formula & functional & ΔEc (AlF3 relative to SrO) [eV] \\
\hline
rhombohedral AlF3(10-14) deposited on cubic SrO(100) & ML-r²SCAN+rVV10 with HSE06 band edges & -1.72 \\